These calculated values have been blurred a little, so none is exact.

Note that the approximate DFT (r2SCAN) binding energy (positive if they attract) (Ti_Hf(0) + N_i(+1) → Ti_Hf–N_i(+1)) for Ti on Hf's site next to interstitial N in monoclinic HfO2 (P21/c) (remark: Ti_Hf–N_i can rearrange into a lower defect; N_i can rearrange into a lower defect) is about 0.60 eV.
Within approximate hybrid DFT (HSE06), the binding energy (positive if they attract) (Fermi level at the conduction band's bottom) for a nearest-neighbor $\mathrm{Ge_{Si}}$–$\mathrm{Cr_{i}}$ pair in diamond cubic elemental silicon (No. 227) comes to about -0.36 eV.
Estimated binding energy (positive if they attract) (Mg_Al(-1) + N_O(+3) → Mg_Al–N_O(+2)) for a nearest-neighbor $\mathrm{Mg_{Al}}$–$\mathrm{N_{O}}$ pair in rhombohedral lanthanum aluminum oxide (approximate PBE0): 0.5 eV.
The binding energy (positive if they attract) (Al_Hf(-1) + F_O(+1) → Al_Hf–F_O(0)) obtained with approximate DFT (r2SCAN) for a nearest-neighbor $\mathrm{Al_{Hf}}$–$\mathrm{F_{O}}$ pair in monoclinic hafnium dioxide is 0.97 eV.
Using approximate PBE0, we find that the binding energy (positive if they attract) (Sn_In(+1) + F_i(+1) → Sn_In–F_i(+2)) for a nearest-neighbor $\mathrm{Sn_{In}}$–$\mathrm{F_{i}}$ pair in indium gallium zinc oxide (No. 10, an ordered alloy) (remark: Sn_In–F_i(+2) can rearrange into a lower defect; Sn_In–F_i can rearrange into a lower defect; F_i(+1) can rearrange into a lower defect; F_i can rearrange into a lower defect) is -0.5 eV.
Property: binding energy (positive if they attract) (N_O(-1) + N_O(-1) → N_O–N_O(-2)); system: a nearest-neighbor $\mathrm{N_{O}}$–$\mathrm{N_{O}}$ pair in monoclinic zirconium oxide (No. 14); approximate hybrid DFT (HSE06) value: about 0.13 eV.
The table lists the approximate hybrid DFT (HSE06) binding energy (positive if they attract) (Ca_Hf(-2) + Cu_i(-1) → Ca_Hf–Cu_i(-3)) for a nearest-neighbor $\mathrm{Ca_{Hf}}$–$\mathrm{Cu_{i}}$ pair in monoclinic hafnium dioxide (No. 14) as about 0.30 eV.
For S on Ge's site next to interstitial O in diamond-cubic Ge (Fd-3m), we find the approximate hybrid DFT (HSE06) binding energy (positive if they attract) (S_Ge(0) + O_i(0) → S_Ge–O_i(0)) to be about 0.25 eV.
The predicted binding energy (positive if they attract) (Fermi level at the conduction band's bottom) for a nearest-neighbor $\mathrm{Al_{Si}}$–$\mathrm{V_{O}}$ pair in sinoite (disilicon dinitride oxide), using approximate hybrid DFT (HSE06), is about -0.54 eV.
Approximate PBE0 binding energy (positive if they attract) (Ta_Zr(+1) + O_i(+1) → Ta_Zr–O_i(+2)) for a nearest-neighbor $\mathrm{Ta_{Zr}}$–$\mathrm{O_{i}}$ pair in monoclinic zirconium oxide (No. 14): about -0.19 eV.
In the approximate hybrid DFT (HSE06) description of a nearest-neighbor $\mathrm{Ga_{Mg}}$–$\mathrm{Ti_{Mg}}$ pair in rock-salt magnesia, the binding energy (positive if they attract) (Ga_Mg(+1) + Ti_Mg(0) → Ga_Mg–Ti_Mg(+1)) is about 0.30 eV.
The binding energy (positive if they attract) (Fermi level at mid-gap) obtained with approximate hybrid DFT (HSE06) for a nearest-neighbor $\mathrm{S_{As}}$–$\mathrm{Se_{As}}$ pair in ZB gallium(III) arsenide is 0.07 eV.
If you need the binding energy (positive if they attract) (Fermi level at mid-gap) for a nearest-neighbor $\mathrm{Pt_{Si}}$–$\mathrm{Sn_{Si}}$ pair in diamond cubic elemental silicon, approximate hybrid DFT (HSE06) gives about 0.40 eV.
Note on a nearest-neighbor $\mathrm{Y_{Hf}}$–$\mathrm{Cu_{i}}$ pair in monoclinic hafnium dioxide (No. 14): binding energy (positive if they attract) (Y_Hf(-1) + Cu_i(+3) → Y_Hf–Cu_i(+2)) with approximate PBE0 is about 1.10 eV.
Approximate hybrid DFT (HSE06) predicts the binding energy (positive if they attract) (C_Al(+1) + Zr_Al(+1) → C_Al–Zr_Al(+2)) for C on Al's site next to Zr on Al's site in alpha-Al2O3 (R-3c) to be about 0.62 eV.
This section concerns Si on B's site next to a vacancy of B in BN (F-43m), whose binding energy (positive if they attract) (Si_B(+1) + v_B(-2) → Si_B–v_B(-1)) in approximate DFT (r2SCAN) is about 1.82 eV.
The approximate DFT (r2SCAN) result for the binding energy (positive if they attract) (Be_Al(0) + Zn_Al(0) → Be_Al–Zn_Al(0)) of a nearest-neighbor $\mathrm{Be_{Al}}$–$\mathrm{Zn_{Al}}$ pair in 2H-aluminium nitride is about 0.1 eV.
